These calculated values have been blurred a little, so none is exact

Formula; Space group; System; Theory; Remark; Result
alpha-quartz SiO2; P3221; 1NN complex of the V_Si defect with the Li interstitial; approximate HSE06; the host may rearrange around v_Si–Li_i(-1); transition level above valence band (-1/-2) 4.23 eV
α-GaN; -; one C atom in place of a host Ga atom adjacent to S substituting for N; approximate HSE06; the host may rearrange around C_Ga–S_N(0); +1/0 ionization level above the VBM 3.1 eV
ZrSiO4; I41/amd; Y occupying one Zr site immediately neighbouring a single La atom replacing Zr; approximate HSE06; -; binding energy for all-neutral constituents -0.1 eV
diamond (C); -; nearest-neighbor pair of a Si_C substitution and a N_C substitution; approximate HSE06; -; binding energy (positive if they attract) (between neutral defects) 1.8 eV
HfZrO4; Pc; La-on-Hf substitution directly beside Y at a site normally held by Zr, an ordered alloy; approximate HSE06; the host may rearrange around La_Hf(+1); binding energy for La_Hf(+1) + Y_Zr(-1) → La_Hf–Y_Zr(0) 0.62 eV
GaAs; -; interstitial vanadium diffusion, charge state +2, unpaired electrons: 3; approximate r2SCAN; -; three-dimensional migration energy 1.34 eV
GaSb; -; B substituting Ga and migrating via a Ga vacancy with charge -3, zinc-blende; approximate HSE06; -; migration energy (in all three dimensions) 2.49 eV
h-BN; P63/mmc; hydrogen interstitial beside carbon on the boron site; approximate HSE06; -; +2/0 thermodynamic level below the CBM 4.19 eV